cubic potassium silver mercury selenide KAgHgSe in F-43m was studied in ML-DFT-HSE06, where its predicted E_g (direct) equals 1.5 eV.

Within ML-DFT-r2SCAN, orthorhombic lutetium hafnium oxide Lu2HfO5 in Cmcm is found to have a predicted E_g (direct) of 4.8 eV.

monoclinic CrGa2GeH2S7 in Pc was studied in ML-DFT-HSE06, where its predicted E_g (direct) equals 2.5 eV.

orthorhombic scandium indium oxide ScInO3 in Pnma was studied in ML-GW (G₀W₀@r²SCAN), where its predicted E_g (direct) equals 5.0 eV.

monoclinic SrCaMgWO6 in Pc was studied in ML-DFT-r2SCAN, where its predicted E_g (direct) equals 3.8 eV.

Rb3Y2CrTe6 in C2/m was studied in ML-DFT-HSE06, where its predicted E_g (direct) equals 1.5 eV.

tetragonal HgZnSiSe4 in I-4 was studied in ML-DFT-r2SCAN, where its predicted E_g (direct) equals 1.7 eV.

TeSb2F12 in P-1 was studied in ML-DFT-HSE06, where its predicted E_g (direct) equals 5.0 eV.

Within ML-DFT-HSE06, Cu3Mn2Cr3O16 in Cm is found to have a predicted E_g (direct) of 2.3 eV.

Within ML-DFT-HSE06, triclinic Mg4Cd10SnTe19Se in P-1 is found to have a predicted E_g (direct) of 1.1 eV.

Within ML-DFT-HSE06, Cs4HfO4 in I4/m is found to have a predicted E_g (direct) of 4.3 eV.

tetragonal magnesium manganese scandium oxide MgMnScO4 in P43 was studied in ML-DFT-HSE06, where its predicted E_g (direct) equals 2.9 eV.

Within ML-DFT-HSE06, monoclinic Na2B3H9S2O4 in P21/c is found to have a predicted E_g (direct) of 5.5 eV.

Within ML-r²SCAN+rVV10, cubic magnesium zinc telluride Mg3ZnTe4 in P-43m is found to have a predicted E_g (direct) of 2.4 eV.

Within ML-r²SCAN+rVV10, rhombohedral praseodymium rhodium sulfide PrRhS3 in R-3 (remark: 4f levels left out) is found to have a predicted E_g (direct) of 1.2 eV.

orthorhombic scandium fluoride ScF3 in Pmm2 was studied in ML-GW (G₀W₀@r²SCAN), where its predicted E_g (direct) equals 9.5 eV.

Within ML-DFT-HSE06, monoclinic Cd2(SO4)(OAg)2 in C2/c is found to have a predicted E_g (direct) of 2.4 eV.

Within ML-DFT-r2SCAN, tetragonal RbCO in I4/mmm is found to have a predicted E_g (direct) of 2.9 eV.

triclinic GeSb2Se7 in P-1 was studied in ML-r²SCAN+rVV10, where its predicted E_g (direct) equals 1.3 eV.

Within ML-r²SCAN+U+rVV10, tetragonal Mg8NiH16N4O19 in P4bm is found to have a predicted E_g (direct) of 2.4 eV.

rhombohedral Rb2Ba8Si3As2 in R-3m was studied in ML-DFT-r2SCAN, where its predicted E_g (direct) equals 0.6 eV.

Dy2Be3W2O12 in I41/acd was studied in ML-DFT-HSE06 (remark: 4f levels left out), where its predicted E_g (direct) equals 4.6 eV.

Within ML-r²SCAN+rVV10, monoclinic lithium thallium fluoride LiTl3F6 in P21/c is found to have a predicted E_g (direct) of 3.2 eV.

Within ML-DFT-HSE06, AgCu3Ti2O6 in C2/m is found to have a predicted E_g (direct) of 2.4 eV.

triclinic LiEuP3O9 in P-1 was studied in ML-r²SCAN+rVV10, where its predicted E_g (direct) equals 1.0 eV.

Within ML-DFT-HSE06, tetragonal calcium beryllium selenide CaBeSe2 in I4/mmm is found to have a predicted E_g (direct) of 2.5 eV.

triclinic lanthanum tantalum oxide La4Ta2O11 in P-1 was studied in ML-r²SCANh, where its predicted E_g (direct) equals 5.1 eV.

rhombohedral rubidium sodium tin fluoride RbNaSn2F6 in R3 was studied in ML-DFT-r2SCAN, where its predicted E_g (direct) equals 4.5 eV.

monoclinic Cs8BaCa3Th4S16 in P2/m was studied in ML-r²SCAN+rVV10, where its predicted E_g (direct) equals 2.5 eV.

monoclinic barium calcium phosphide Ba2CaP2 in P21/c was studied in ML-r²SCAN+rVV10, where its predicted E_g (direct) equals 1.8 eV.

trigonal cesium lead plutonium chloride CsPbPuCl6 in P-31c was studied in ML-r²SCAN+U, where its predicted E_g (direct) equals 2.1 eV.

rhombohedral LuB9N in R-3m was studied in ML-DFT-HSE06, where its predicted E_g (direct) equals 1.5 eV.